Estimated by a model fitted to DFT

## alpha-Al2O3 (space group R-3c), As on O's site next to La on Al's site
ML-predicted HSE results
remark: shallow levels aren't counted
transition level above valence band (+1/0): 3.1 eV